# Estimates from a network trained on simulations

Compound	Space group	System	Method	Remark	E(+/0) - E_VBM [eV]
Ga4FeAs3P2	P21/c	Fe on P's site	ML-HSE06	further charges may be stable	0.1